A fitted model's guesses for real and hypothetical materials.

Formula, Symmetry, System, Theory, Remark, Result
Mg2AuZn, P4/mmm, (211) slab, ML-r2SCAN+rVV10, -, work function 3.9 eV
amorphous As66Mg34 oxide, -, -, an ML model of a learned potential, -, density 3.5 g/cm^3
Rh3Bi2Cd, Cmcm, -, ML-r2SCAN, -, modulus of rigidity 45 GPa
Ni(111) on WSi2(110) (molybdenum disilicide structure), -, -, ML-r2SCAN+rVV10, this method failed a lab check, ideal work of separation 4.6 J m⁻²
HfMn12, C2, -, ML-r2SCAN, -, bulk elastic modulus 70 GPa
Hg3Ru2Si4, C2/m, -, ML-r2SCAN, -, modulus of rigidity 25 GPa
cubic double perovskite Sr2NiMoO6, -, (110) slab, ML-r2SCAN+U, -, VBM depth below vacuum 5.9 eV
NaNi(SO4)F, C2/c, -, ML-r2SCAN+U, -, electron effective mass m* 23 m_e